Task: estimate the ML-r²SCAN result for SrMg2CuP2O9 in P-1, #2 (for T = 300 K).
Answer: isotopically pure lattice thermal conductivity 4 W/mK

Task: estimate the ML-r2SCAN+rVV10 result for Be2SiSe4 in P4132, #213 (temperature: 300).
Answer: average lattice thermal conductivity κL at 300 K without isotope scattering (Boltzmann transport equation, r2SCAN) 14 W/mK

Task: estimate the ML-r2SCAN+rVV10 result for CsCuSe in P63/mmc.
Answer: average lattice thermal conductivity κL at 300 K without isotope scattering (Boltzmann transport equation, r2SCAN) 2.3 W/mK

Task: estimate the ML-r2SCAN+rVV10 result for CdGaSbTe in Pmn21, #31 (temperature: 300).
Answer: average lattice thermal conductivity κL at 300 K without isotope scattering (Boltzmann transport equation, r2SCAN) 6 W/mK